Properties predicted by machine learning (not calculations).

ML-r²SCAN gives CaLaAl2Ni2 (#74) a highest plasma frequency of 3.66 eV.
ML-r²SCAN predicts that Sc5Mg2Ni2Cu (P4/mbm) has a highest plasma frequency of 3.34 eV.
ML-r²SCAN gives Sr5AgIn4 (#123) a highest plasma frequency of 5.03 eV.
ML-r²SCAN gives Ba2Ca3SiAl5 (#187) a highest plasma frequency of 2.51 eV.
ML-r²SCAN gives Mg5Ga5Sb (#187) a highest plasma frequency of 4.09 eV.
ML-r²SCAN+rVV10 gives V3Ga2N (#38) a highest plasma frequency of 2.11 eV.
ML-r²SCAN predicts that LaNi4Sn2 (#140) has a highest plasma frequency of 4.00 eV.
ML-r²SCAN gives Ba3Ca3La3In3O2 (C2/m) a highest plasma frequency of 1.43 eV.
ML-r²SCAN gives ScMg2 (#194) a highest plasma frequency of 3.71 eV.
ML-r²SCAN predicts that MnAgZn2 (#123) has a highest plasma frequency of 6.35 eV.
ML-r²SCAN predicts that Pd5Ga5Sn (P-6m2) has a highest plasma frequency of 6.16 eV.
ML-r²SCAN gives La2Rh4TiGe3 (#115) a highest plasma frequency of 3.19 eV.
ML-r²SCAN gives Fe5Ni4Cu (P-1) a highest plasma frequency of 6.32 eV.
ML-r²SCAN gives Sr9Ca6Zn20In10 (#115) a highest plasma frequency of 3.51 eV.
ML-r²SCAN predicts that La6CoAl (#148) has a highest plasma frequency of 2.42 eV.
ML-r²SCAN predicts that Ca2Pd5Sn2 (#123) has a highest plasma frequency of 4.90 eV.
ML-r²SCAN predicts that Li3Y4Ag6Sn11Pd4 (#38) has a highest plasma frequency of 4.38 eV.
ML-r²SCAN gives BaCu2Ga (#166) a highest plasma frequency of 6.09 eV.
ML-r²SCAN gives Sc4Pt2NiIr (#166) a highest plasma frequency of 5.51 eV.
ML-r²SCAN predicts that SrCaCuZn (#38) has a highest plasma frequency of 5.04 eV.
ML-r²SCAN gives Cu2ZrSb (#123) a highest plasma frequency of 5.12 eV.
ML-r²SCAN predicts that Cu12GeGa3 (#123) has a highest plasma frequency of 7.83 eV.
ML-r²SCAN gives SrMg5In7 (#44) a highest plasma frequency of 5.60 eV.
ML-r²SCAN+rVV10 gives La6MnTe2 (#189) a highest plasma frequency of 1.98 eV.
ML-r²SCAN gives BaFPtIn2 (#146) a highest plasma frequency of 3.48 eV.
ML-r²SCAN gives Rh4Pb5 (#69) a highest plasma frequency of 3.50 eV.
ML-r²SCAN gives Sc3CSe2 (Immm) a highest plasma frequency of 4.14 eV.
ML-r²SCAN gives Ba3Cu4In2 (#1) a highest plasma frequency of 2.72 eV.
ML-r²SCAN predicts that Mg5Ni2Ga (#38) has a highest plasma frequency of 5.02 eV.
ML-r²SCAN gives Pd4As (#74) a highest plasma frequency of 4.24 eV.
ML-r²SCAN predicts that BaRuZnGa2 (#44) has a highest plasma frequency of 3.38 eV.
ML-r²SCAN gives Ba5GaIn5 (#187) a highest plasma frequency of 2.14 eV.